ML estimates for real and hypothetical materials.

ML-r²SCAN predicts that LaRh2ReB (Imma) has a DOS at the Fermi level (SOC included) of 0.534 per eV per atom. ML-r²SCAN predicts that B4Pt7 (P-1) has a DOS at the Fermi level (SOC included) of 0.285 per eV per atom. ML-r²SCAN predicts that NpMn2 (Fd-3m) has a DOS at the Fermi level (SOC included) of 1.07 per eV per atom. ML-r²SCAN+rVV10 predicts that Sn6Pt2Au (P-31m) has a DOS at the Fermi level (SOC included) of 0.371 per eV per atom. ML-r²SCAN gives YGa3CoGe3Pt8 (P4/mmm) a DOS at the Fermi level (SOC included) of 0.298 per eV per atom. ML-r²SCAN+rVV10 gives Ca3RhBi3 (C2/m) a DOS at the Fermi level (SOC included) of 0.505 per eV per atom. ML-r²SCAN+rVV10 predicts that Mn2CrSbS6 (I2_12_12_1) has a DOS at the Fermi level (SOC included) of 0.189 per eV per atom. ML-r²SCAN predicts that Sc6Sn5 (P4/mbm) has a DOS at the Fermi level (SOC included) of 0.69 per eV per atom. ML-r²SCAN predicts that Rh3AuPd4 (Pmna) has a DOS at the Fermi level (SOC included) of 1.25 per eV per atom. ML-r²SCAN predicts that RbNbFe2Au4 (R-3m) has a DOS at the Fermi level (SOC included) of 0.540 per eV per atom. ML-r²SCAN gives NiPtAuAl (P4mm) a DOS at the Fermi level (SOC included) of 0.407 per eV per atom. ML-r²SCAN gives ThGe (Fm-3m) a DOS at the Fermi level (SOC included) of 0.213 per eV per atom.